Neural-network predictions for materials that may not exist

With ML-r2SCAN+rVV10 with HSE06 band edges, we obtain for the Li<sub>2</sub>PdO<sub>2</sub> (001) [Immm]/chromium sulfide bromide (001) [Pmmn] heterojunction a conduction offset (film less substrate) of 1.96 eV.
Calculations on monoclinic Ba<sub>2</sub>CoO<sub>3</sub> in C2/c, No. 15 with ML-r²SCAN yield a Young's modulus of 90 GPa.
Calculations on tetragonal Nb<sub>3</sub>Mn<sub>5</sub> in P4/mmm, No. 123 with ML-r²SCAN yield a rms Fermi velocity of 2.92 ×10⁵ m/s.
With ML-r2SCAN+rVV10, we obtain for triclinic BiTm<sub>4</sub>O<sub>6</sub>(OH)<sub>3</sub> in P-1, No. 2 a bulk over shear modulus of 2.10.
With ML-r²SCAN, we obtain for Mg2CdB6Cl24 in P42nm a hole mass (along c) of 10.6 m_e.
With ML-r²SCAN, we obtain for orthorhombic Ni<sub>5</sub>CuGa<sub>2</sub> in Pbam, No. 55 a spin polarisation at Fermi level of -61 %.
With ML-r2SCAN+U shifted to the HSE06 gap, we obtain for triclinic K<sub>9</sub>Mn<sub>7</sub>AlSb<sub>3</sub>O<sub>21</sub> in P-1, No. 2 a birefringence at long wavelengths of 0.032.
With ML-r2SCAN+rVV10, we obtain for hexagonal Ba<sub>2</sub>TaAlSe<sub>5</sub> in P6<sub>3</sub>/mmc, No. 194 an estimated band gap with spin-orbit coupling of 0.00 eV.
Calculations on orthorhombic La<sub>3</sub>CuPd<sub>3</sub> in Imm2, No. 44 with ML-r²SCAN yield a reflectance (650 nm) of 50.6 %.
Calculations on orthorhombic RuIrPd in Pmmn, No. 59 with ML-r²SCAN yield a spin polarisation at Fermi level of -2 %.
Calculations on InBrCl2 in C2/m with ML-HSE yield an estimated least direct gap of 4.34 eV.
Calculations on RbHf3Ga3Cu4Bi4 in Cc with ML-r2SCAN shifted to the HSE06 gap with spin–orbit coupling yield an onset of direct absorption at 1 per μm of 0.68 eV.
Calculations on LaMg12 in I-4m2 with ML-r²SCAN yield a sunlight absorbed by an opaque piece of 22.5 %.
Calculations on Ga<sub>0.52</sub>Hf<sub>0.44</sub>Si<sub>0.04</sub>O<sub>1.74</sub> glass with ML-r2SCAN with HSE06's shift (remark: a learned potential made the glass; this method failed a lab check) yield a refractive index at 633 nm of 1.953.
With ML-r²SCAN, we obtain for tetragonal V<sub>2</sub>Pt<sub>9</sub>Zn in P4/mmm, No. 123 a density of 18.2 g/cm³.
Calculations on Os on the Hf site in tetragonal Ba<sub>2</sub>HfO<sub>4</sub> in I4/mmm, No. 139 with ML-HSE (remark: further charges may be stable) yield a transition level below conduction band (+1/0) of 2.68 eV.
Calculations on trigonal Ac<sub>2</sub>H<sub>2</sub>TeS in P-3m1, No. 164 with ML-r2SCAN shifted to the HSE06 gap yield a Abbe number of 11.7.
With ML-r2SCAN+U, we obtain for TiInSnPdO6 in R3 a net magnetic moment of 0.002 μB/atom.
Calculations on monoclinic SrMn<sub>3</sub>S<sub>4</sub> in P2/c, No. 13 with ML-r²SCAN yield a hydrostatic bulk modulus of 50 GPa.
Calculations on orthorhombic Ca<sub>2</sub>SiTi<sub>2</sub> in Immm, No. 71 with ML-r²SCAN yield a transverse sound speed of 3.39 km/s.
Calculations on hexagonal BaAlPO in P6<sub>3</sub>mc, No. 186 with ML-r²SCAN yield a largest harvesting figure of 1.72 GPa.
Calculations on cubic BiSnPtO<sub>6</sub> in P-43m, No. 215 with ML-r²SCAN (remark: probably metallic, and in good metals electrons carry most of the heat) yield a minimum lattice thermal conductivity of 1.11 W/(m K).
With ML-r²SCAN, we obtain for orthorhombic Mg<sub>5</sub>TaNi<sub>6</sub> in Immm, No. 71 a spin polarisation at Fermi level of 2 %.
Calculations on monoclinic VSe<sub>6</sub>F<sub>2</sub> in C2/m, No. 12 with ML-HSE yield an electronic polarisability of 29.8 Å³ per formula unit.
With ML-r2SCAN+rVV10, we obtain for β-CrHgO<sub>4</sub> a magnetisation of 0.002 T.
With ML-r²SCAN, we obtain for tetragonal La<sub>3</sub>YCo<sub>8</sub>P<sub>8</sub> in P4/mmm, No. 123 a Poisson ratio of 0.246.
Calculations on tetragonal Ag<sub>2</sub>Pt<sub>2</sub>Sn in P4/mbm, No. 127 with ML-r²SCAN yield an interband ε2 (1.25 eV) of 22.9.
With ML-r2SCAN+rVV10, we obtain for Fe<sub>3</sub>Al<sub>2</sub>Si<sub>3</sub> (001) [P-1] with a calcium iodide (0001) [P-3m1] overlayer an interface dipole of -0.70 eV.
Calculations on tetragonal Li<sub>3</sub>ZnH<sub>5</sub> in I4/mcm, No. 140 with ML-r2SCAN shifted to the HSE06 gap yield an estimated onset above band gap of 0.665 eV.
Calculations on monoclinic GaAl(PO<sub>4</sub>)<sub>2</sub> in C2, No. 5 (at 300 K) with ML-r²SCAN yield a median free path (heat carriers) of 3.00 nm.
Calculations on tetragonal Sr<sub>3</sub>P in P-4m2, No. 115 with ML-r2SCAN+rVV10 yield a colour CIELAB (L*) of 57.6.
With ML-r2SCAN+rVV10, we obtain for CZTS (100) [I-4] with a vanadium nitride (100) [Fm-3m] overlayer an interface dipole of -1.52 eV.